ML-HSE06 + spin-orbit coupling gives the In0.3125Al0.6875As0.1875P0.8125/Al0.75Ga0.25As0.75Sb0.25 heterojunction, pseudomorphic on GaAs(001) (remark: this method failed a lab check) a barrier height for electrons going from the first layer to the second layer of 0.14 eV.